Estimated by a model fitted to DFT

Calculations on a H–Ni defect pair (H_i–Ni_i) in monoclinic ZrO2 with ML-estimated HSE06 hybrid DFT yield a binding energy (positive if they attract) (Fermi level at the host's own trapped hole's level) of -0.88 eV.
With estimated HSE06 hybrid DFT, we obtain for an O–Be defect pair (O_Si–Be_i) in zinc blende SiGe (ordered arrangement of the alloy atoms) a binding energy (positive if they attract) (Fermi level at the conduction band's bottom) of 1.58 eV.